Estimates for ideal, clean interfaces

According to ML-r2SCAN+rVV10, hexagonal NiSb (0001) on top of cubic Ag (110) has a separation work of 2.2 J/m^2.

According to ML-r2SCAN+rVV10, P42/mnm RuO2(100) on P-43m Cu3VSe4(110) (remark: this method failed a lab check: work of separation) has a separation work of 1.04 J/m^2.

According to ML-r2SCAN+rVV10, hexagonal LaGa2 (10-11) on top of rhombohedral B6As (01-12) (remark: this method failed a lab check: work of separation) has a separation work of 2.16 J/m^2.

At the ML-r2SCAN+rVV10 level, P6/mmm ThNi2(0001) on P42/mnm TiO2(110) (remark: this method failed a lab check: work of separation) shows a separation work of 2.42 J/m^2.

According to ML-r2SCAN+rVV10, orthorhombic TiGe2 (111) on top of tetragonal NbAs (001) has a separation work of 3.49 J/m^2.

According to ML-r2SCAN+rVV10, cubic Rh2P (110) on top of hexagonal Nb3S4 (10-10) has a separation work of 1.9 J/m^2.

At the ML-r2SCAN+rVV10 level, cubic Nb3Al2C (100) on top of tetragonal In (101) shows a separation work of 2.36 J/m^2.

At the ML-r2SCAN+rVV10 level, orthorhombic SrSn (001) on top of hexagonal NiSb (10-11) shows a separation work of 1.61 J/m^2.

According to ML-r2SCAN+rVV10, cubic Ca (110) on top of tetragonal CuGaS2 (101) (remark: this method failed a lab check: work of separation) has a separation work of 2.23 J/m^2.

According to ML-r2SCAN+rVV10, tetragonal NbAs (001) on top of cubic YRh2 (111) has a separation work of 3.31 J/m^2.

At the ML-r2SCAN+rVV10 level, hexagonal WC (11-20) on top of tetragonal CuInS2 (101) (remark: this method failed a lab check: work of separation) shows a separation work of 2.33 J/m^2.

At the ML-r2SCAN+rVV10 level, Cmcm CaAg(010) on Pm-3m HfIr3(111) shows a separation work of 2.56 J/m^2.

At the ML-r2SCAN+rVV10 level, cubic Ta (100) on top of tetragonal CuBSe2 (103) (remark: this method failed a lab check: work of separation) shows a separation work of 2.72 J/m^2.

According to ML-r2SCAN+rVV10, N-ended TaN (11−21) (ε-TaN type) covered by CuPd (110) (remark: this method has passed no lab check, and failed one on pairs that react) has an ideal work of separation (W_sep) of 2.8 J/m^2.

At the ML-r2SCAN+rVV10 level, I4/mcm CuAl2(211) on R-3m KSmS2(10-14) (remark: this method failed a lab check: work of separation) shows a separation work of 0.9 J/m^2.

At the ML-r2SCAN+rVV10 level, Mo(110) on LaInO3(100) (orthorhombic perovskite structure) (remark: this method failed a lab check: a work of adhesion's change between two substrates) shows an ideal work of separation (W_sep) of 2.53 J/m^2.

According to ML-r2SCAN+rVV10, hexagonal VB2 (10-11) on top of cubic CdS (111)A (remark: this method failed a lab check: work of separation) has a separation work of 1.22 J/m^2.

At the ML-r2SCAN+rVV10 level, HfO2 (110) [Pca2_1] on top of trigonal PbSb2O6 (10-11) shows a separation work of 1.77 J/m^2.

At the ML-r2SCAN+rVV10 level, SiC (11−20) (4H type) covered by Ni (111) (remark: this method failed its lab check) shows an ideal work of separation (W_sep) of 3.65 J/m^2.

At the ML-r2SCAN+rVV10 level, cubic Rh (100) on top of hexagonal BN (0001) (remark: this method failed a lab check: work of separation) shows a separation work of 0.78 J/m^2.

According to ML-r2SCAN+rVV10, cubic Cu3Au (110) on top of orthorhombic Ba2ZnSb2 (011) (remark: this method failed a lab check: work of separation) has a separation work of 1.76 J/m^2.

According to ML-r2SCAN+rVV10, cubic TiRu (111) on top of tetragonal TlInTe2 (100) (remark: this method failed a lab check: work of separation) has a separation work of 2.36 J/m^2.

At the ML-r2SCAN+rVV10 level, monoclinic Ni5Ge3 (110) on top of cubic Ir2P (110) shows a separation work of 3.22 J/m^2.

According to ML-r2SCAN+rVV10, cubic La (110) on top of cubic Lu2O3 (110) (remark: this method failed a lab check: work of separation) has a separation work of 2 J/m^2.

According to ML-r2SCAN+rVV10, fluorite-structured NiSi2 (110) covered by Li (110) (remark: this method has passed no lab check, and failed one on pairs that react) has an ideal work of separation (W_sep) of 2.03 J/m^2.

According to ML-r2SCAN+rVV10, cubic ScRh3 (111) on top of rhombohedral Sr3V2O8 (0001) (remark: this method failed a lab check: work of separation) has a separation work of 1.26 J/m^2.

At the ML-r2SCAN+rVV10 level, hexagonal PtSn (10-11) on top of rhombohedral RbLuSe2 (11-20) (remark: this method failed a lab check: work of separation) shows a separation work of 1.19 J/m^2.

At the ML-r2SCAN+rVV10 level, cubic Al (111) on top of orthorhombic BaGeO3 (001) (remark: this method failed a lab check: work of separation) shows a separation work of 0.94 J/m^2.

According to ML-r2SCAN+rVV10, tetragonal Mo2N (001) on top of cubic YNiSb (110) (remark: this method failed a lab check: work of separation) has a separation work of 2.41 J/m^2.

According to ML-r2SCAN+rVV10, hexagonal NbN (10-11) on top of tetragonal NbGa3 (001) has a separation work of 3.5 J/m^2.

At the ML-r2SCAN+rVV10 level, cubic HoMg (100) on top of orthorhombic Ir3Si4 (100) shows a separation work of 3.87 J/m^2.

At the ML-r2SCAN+rVV10 level, rhombohedral B6P (10-11) on top of cubic CdS (110) shows a separation work of 1.82 J/m^2.